Surrogate-model predictions

Calculations on orthorhombic LaSc2CuAl3Ge2 in Amm2, #38 with ML-DFT (r2SCAN) yield a R at λ = 650 nm of 55 %.
Calculations on trigonal Sc4TaPoTe2S4 in P-31m, #162 with ML-DFT (r2SCAN) yield a R at λ = 650 nm of 33 %.
With ML-DFT (r2SCAN), we obtain for BaSr2Ga4Pd4 in Pm a R at λ = 650 nm of 62 %.
Calculations on Sc2Ti6RuRh4 in P63/mmc with ML-DFT (r2SCAN) yield a R at λ = 650 nm of 55 %.
With ML-DFT (r2SCAN), we obtain for tetragonal Ca2HfPd7P3 in I-4m2, #119 a R at λ = 650 nm of 53 %.
With ML-DFT (r2SCAN), we obtain for Mg5PdAg6 in Immm a R at λ = 650 nm of 83 %.
Calculations on monoclinic Zr6GaAl in C2/m, #12 with ML-DFT (r2SCAN) yield a R at λ = 650 nm of 58 %.
With ML-r2SCAN+rVV10, we obtain for orthorhombic SrCdSb2 in Amm2, #38 a R at λ = 650 nm of 37 %.
With ML-DFT (r2SCAN), we obtain for orthorhombic HfVNi2 in Amm2, #38 a R at λ = 650 nm of 57 %.
With ML-DFT (r2SCAN), we obtain for Be2AlSi4Ir2 in Imm2 a R at λ = 650 nm of 43 %.
With ML-DFT (r2SCAN), we obtain for triclinic Ga2Si8Ni3Ag2Pt3 in P1, #1 a R at λ = 650 nm of 51 %.
Calculations on hexagonal BaCu2Au3 in P6/mmm, #191 with ML-DFT (r2SCAN) yield a R at λ = 650 nm of 66 %.
With ML-DFT (r2SCAN), we obtain for Pd3CuAg2 in P-3m1 a R at λ = 650 nm of 62 %.
Calculations on orthorhombic YPd3Ag2 in Cmmm, #65 with ML-DFT (r2SCAN) yield a R at λ = 650 nm of 53 %.
With ML-DFT (r2SCAN), we obtain for tetragonal ScZnSn2 in P4/mmm, #123 a R at λ = 650 nm of 68 %.
With ML-DFT (r2SCAN), we obtain for orthorhombic LaMgAuAl in Amm2, #38 a R at λ = 650 nm of 60 %.
With ML-DFT (r2SCAN), we obtain for Hf4NiZn3 in Cmcm a R at λ = 650 nm of 55 %.
With ML-DFT (r2SCAN), we obtain for tetragonal La6ZnIn in P4/mmm, #123 a R at λ = 650 nm of 69 %.
Calculations on monoclinic La3RhSn3 in C2/m, #12 with ML-DFT (r2SCAN) yield a R at λ = 650 nm of 46 %.
With ML-DFT (r2SCAN), we obtain for Ta15Zn8GePd3W9 in P4/mmm a R at λ = 650 nm of 57 %.
With ML-r2SCAN+rVV10, we obtain for Hg4TeSeS2 in I-42m a R at λ = 650 nm of 33 %.
With ML-DFT (r2SCAN), we obtain for orthorhombic Ca3ZnAl4 in Pmmn, #59 a R at λ = 650 nm of 58 %.
Calculations on trigonal Ta10Ga6Br in P-31m, #162 with ML-DFT (r2SCAN) yield a R at λ = 650 nm of 53 %.
Calculations on Ni3Ge3Pt4Rh2 in P4/mmm with ML-DFT (r2SCAN) yield a R at λ = 650 nm of 61 %.